Calculated results with some random noise added

HfO2 (space group Pca21), W replacing a Hf atom by approximate HSE06 → (0/-1) level measured from the valence band maximum 5.03 eV